Estimates from a network trained on simulations for possibly hypothetical materials (not first-principles results).

ML-r2SCAN with HSE06 band edges predicts that RhSn$_2$/ZnTe(110) (remark: this method failed a lab check) has an electron barrier height of 1.23 eV.
ML-r2SCAN with HSE06 band edges predicts that Ti$_2$Ga$_3$/Ga$_2$AsSb(001) (remark: this method failed a lab check) has an electron barrier height of 0.08 eV.
ML-r2SCAN with HSE06 band edges gives Mo$_2$B/InGaP$_2$(110) (remark: this method failed a lab check) an electron barrier height of 0.71 eV.
ML-r2SCAN with HSE06 band edges predicts that Ni$_3$B/O-terminated diamond(111) (remark: this method failed a lab check) has an electron barrier height of 3.22 eV.
ML-r2SCAN with HSE06 band edges gives TiN/Si(100) (remark: this method failed a lab check) an electron barrier height of 0.59 eV.
ML-r2SCAN with HSE06 band edges predicts that ZrCr2 on Si(001), with segregated S (remark: this method failed a lab check) has an electron barrier height of 0.39 eV.
ML-r2SCAN with HSE06 band edges predicts that LaPb$_3$/Si(110) (remark: this method failed a lab check) has an electron barrier height of 0.57 eV.
ML-r2SCAN with HSE06 band edges gives LaZn$_5$/4H-SiC(0001) (remark: this method failed a lab check) an electron barrier height of 1.18 eV.
ML-r2SCAN with HSE06 band edges predicts that ScNiSi/Ge(110) (remark: this method failed a lab check) has an electron barrier height of 0.43 eV.
ML-r2SCAN with HSE06 band edges gives TaMoN/ZnO(10$\bar{1}$0) (remark: this method failed a lab check) an electron barrier height of -0.15 eV.
ML-r2SCAN with HSE06 band edges predicts that ZrZn$_2$/N-terminated diamond(110) (remark: this method failed a lab check) has an electron barrier height of 2.65 eV.
ML-r2SCAN with HSE06 band edges gives Cr$_3$Ga/ZnO(0001) (remark: this method failed a lab check) an electron barrier height of -0.29 eV.